Output of a DFT surrogate for materials that may not exist (not calculations).

ML-r²SCAN+rVV10 with HSE06 band edges gives double perovskite Ca₃WO₆(001) on a hexagonal CaAgP(10-10) substrate a CBM of Ca₃WO₆ relative to CaAgP of 0.3 eV. ML-r²SCAN+rVV10 with HSE06 band edges gives rhombohedral CaSnF₆(01-12) on a tetragonal Ba₃SiO₅(112) substrate a CBM of CaSnF₆ relative to Ba₃SiO₅ of -2.8 eV.